Estimated by a model fitted to DFT

crystal & functional & remark & result \\
\hline
TiGa3(001) (I4/mmm) deposited on TbAs(100) (Fm-3m) & surrogate r2SCAN+rVV10 & - & ideal work of separation (W_sep) 1.53 J/m² \\
SrHg(110) (Pm-3m) deposited on CdTe(110) (F-43m) & surrogate r2SCAN+rVV10 & this method failed a lab check: work of separation & ideal work of separation (W_sep) 1.03 J/m² \\
TaB2(10-11) (P6/mmm) deposited on Ni3N(0001) (P6_322) & surrogate r2SCAN+rVV10 & - & ideal work of separation (W_sep) 4.24 J/m² \\
FePt(100) (P4/mmm) deposited on LaSeF(10-12) (P6_3/mmc) & surrogate r2SCAN+rVV10 & this method failed a lab check: work of separation & ideal work of separation (W_sep) 1.75 J/m² \\
Sn(101) (I4_1/amd) deposited on K(110) (Im-3m) & surrogate r2SCAN+rVV10 & - & ideal work of separation (W_sep) 1.02 J/m² \\
Pm-3m NiAl(110) on Im-3m Ta(100) & surrogate r2SCAN+rVV10 & - & ideal work of separation (W_sep) 3.7 J/m² \\
Ga(010)–C40-type TaSi2(10−11) interface & surrogate r2SCAN+rVV10 & this method has passed no lab check, and failed one on pairs that react & separation work 2.35 J/m² \\
Li3TaO4(001) (C2/c) deposited on K2HgO2(001) (I4/mmm) & surrogate r2SCAN+rVV10 & - & ideal work of separation (W_sep) 0.41 J/m² \\
Mo2N(100) (I4_1/amd) deposited on Ti(10-11) (P6_3/mmc) & surrogate r2SCAN+rVV10 & - & ideal work of separation (W_sep) 4.59 J/m² \\
Ca3GeO(121) (Imma) deposited on K2PdCl6(110) (Fm-3m) & surrogate r2SCAN+rVV10 & - & ideal work of separation (W_sep) 2.02 J/m² \\
VRh3(110) (Pm-3m) deposited on Zr(10-10) (P6_3/mmc) & surrogate r2SCAN+rVV10 & - & ideal work of separation (W_sep) 5.62 J/m² \\
Cmcm BaPd(010) on C2/m Ni3Sn4(001) & surrogate r2SCAN+rVV10 & - & ideal work of separation (W_sep) 1.25 J/m² \\
Sn(100) (I4_1/amd) deposited on LaPd3(110) (Pm-3m) & surrogate r2SCAN+rVV10 & - & ideal work of separation (W_sep) 2.57 J/m² \\
MgCu2(100) (Fd-3m) deposited on Os(0001) (P6_3/mmc) & surrogate r2SCAN+rVV10 & - & ideal work of separation (W_sep) 3.59 J/m² \\
I4/mmm Ca4P2O(001) on Fm-3m CaSe(100) & surrogate r2SCAN+rVV10 & - & ideal work of separation (W_sep) 0.62 J/m² \\
Sc3InN(110) (Pm-3m) deposited on ZnF2(110) (P4_2/mnm) & surrogate r2SCAN+rVV10 & this method failed a lab check: work of separation & ideal work of separation (W_sep) 2.28 J/m² \\
PtCoO2(01-12) (R-3m) deposited on As2Se3(010) (P2_1/c) & surrogate r2SCAN+rVV10 & this method failed a lab check: work of separation & ideal work of separation (W_sep) 0.71 J/m² \\
P4/nmm SrHCl(001) on R-3m LiCoO2(10-14) & surrogate r2SCAN+rVV10 & - & ideal work of separation (W_sep) 0.36 J/m² \\
Fd-3m YPt2(110) on P63/mmc Mo2GaC(0001) & surrogate r2SCAN+rVV10 & - & ideal work of separation (W_sep) 4.14 J/m² \\
Nb3Au(100) (Pm-3n) deposited on HfO2(001) (P4_2/nmc) & surrogate r2SCAN+rVV10 & this method failed a lab check: work of separation & ideal work of separation (W_sep) 2.26 J/m² \\
Pbcn FeAl3Si2(001) on Pm-3m LiTl(111) & surrogate r2SCAN+rVV10 & - & ideal work of separation (W_sep) 1.79 J/m² \\
ZrMo2(110) (Fd-3m) deposited on YScO3(100) (Pnma) & surrogate r2SCAN+rVV10 & this method failed a lab check: work of separation & ideal work of separation (W_sep) 2.39 J/m² \\
Na(110)–rock salt-type HfN(110) interface & surrogate r2SCAN+rVV10 & this method has passed no lab check, and failed one on pairs that react & separation work 1.46 J/m² \\
Al(111) (Fm-3m) deposited on B6O(0001) (R-3m) & surrogate r2SCAN+rVV10 & this method failed a lab check: work of separation & ideal work of separation (W_sep) 2.73 J/m² \\
Cmcm ScGe2(010) on Ibam Na3AgO2(001) & surrogate r2SCAN+rVV10 & this method failed a lab check: work of separation & ideal work of separation (W_sep) 1.6 J/m² \\
V3Ge(100) (Pm-3n) deposited on Bi2MgO6(100) (P4_2/mnm) & surrogate r2SCAN+rVV10 & this method failed a lab check: work of separation & ideal work of separation (W_sep) 5.89 J/m² \\
KLaTe2(0001) (R-3m) deposited on InSe(0001) (R3m) & surrogate r2SCAN+rVV10 & - & ideal work of separation (W_sep) 0.17 J/m² \\
B13C2(01-15) (R-3m) deposited on WC(10-11) (P-6m2) & surrogate r2SCAN+rVV10 & - & ideal work of separation (W_sep) 3.85 J/m² \\
Fm-3m Pt(110) on Pmn21 Cu2ZnSiS4(010) & surrogate r2SCAN+rVV10 & this method failed a lab check: work of separation & ideal work of separation (W_sep) 1.72 J/m² \\
Sm(0001) (P6_3/mmc) deposited on LaTe(100) (Fm-3m) & surrogate r2SCAN+rVV10 & - & ideal work of separation (W_sep) 1.29 J/m² \\
Mg3Sb2(01-11) (P-3m1) deposited on InSe(0001) (P-6m2) & surrogate r2SCAN+rVV10 & - & ideal work of separation (W_sep) 0.1 J/m² \\
PrCd(100) (Pm-3m) deposited on FeRh(110) (Pm-3m) & surrogate r2SCAN+rVV10 & - & ideal work of separation (W_sep) 2.8 J/m² \\